Surrogate-model predictions for known or invented materials.

We ran ML-r2SCAN+rVV10 on amorphous Ge–Se–S (4 at.% Ge, 66 at.% Se and 30 at.% S) (remark: a learned potential made the glass) and found that its ρ is 3.6 g/cm³.
When amorphous AlZrTaOx (Al:Zr:Ta = 80:14:6) is calculated with ML-r2SCAN+rVV10 (remark: a learned potential made the glass), the ρ is 4.0 g/cm³.
We ran ML-r2SCAN+rVV10 on amorphous AlTe (atomic ratio Al:Te = 10:90) (remark: a learned potential made the glass) and found that its ρ is 5.5 g/cm³.
When amorphous TiTaOx (Ti:Ta = 66:34) is calculated with ML-r2SCAN+rVV10 (remark: a learned potential made the glass), the ρ is 5.5 g/cm³.
We ran ML-r2SCAN+rVV10 on amorphous Ta–Ge–Se (27 at.% Ta, 29 at.% Ge and 44 at.% Se) (remark: a learned potential made the glass) and found that its ρ is 7.4 g/cm³.
When amorphous TeHfNbOx (Te:Hf:Nb = 45:30:25) is calculated with ML-r2SCAN+rVV10 (remark: a learned potential made the glass), the ρ is 6.1 g/cm³.
When amorphous Ti73Bi20Ge7 oxide is calculated with ML-r2SCAN+rVV10 (remark: a learned potential made the glass), the ρ is 5.2 g/cm³.
We ran ML-r2SCAN+rVV10 on amorphous Sn65Mg29Ga6 oxide (remark: a learned potential made the glass) and found that its ρ is 5.8 g/cm³.
When amorphous LaNbGeOx (La:Nb:Ge = 44:35:21) is calculated with ML-r2SCAN+rVV10 (remark: a learned potential made the glass), the ρ is 5.4 g/cm³.
When amorphous hafnium germanium oxide (Ge/(Hf+Ge) = 0.31) is calculated with ML-r2SCAN+rVV10 (remark: a learned potential made the glass), the ρ is 7.8 g/cm³.
We ran ML-r2SCAN+rVV10 on amorphous Sb–Te–Se (6 at.% Sb, 85 at.% Te and 9 at.% Se) (remark: a learned potential made the glass) and found that its ρ is 5.7 g/cm³.
We ran ML-r2SCAN+rVV10 on amorphous Sb15Ag2Ge83 (remark: a learned potential made the glass) and found that its ρ is 5.6 g/cm³.
When amorphous Cr oxynitride with 12% N is calculated with ML-r2SCAN+rVV10 (remark: a learned potential made the glass), the ρ is 4.2 g/cm³.
When amorphous Si82Ba9Ca9 oxide is calculated with ML-r2SCAN+rVV10 (remark: a learned potential made the glass), the ρ is 2.7 g/cm³.
When amorphous TiSnZnOx (Ti:Sn:Zn = 39:31:30) is calculated with ML-r2SCAN+rVV10 (remark: a learned potential made the glass), the ρ is 5.4 g/cm³.
When amorphous BAlSiOx (B:Al:Si = 76:15:9) is calculated with ML-r2SCAN+rVV10 (remark: a learned potential made the glass), the ρ is 2.0 g/cm³.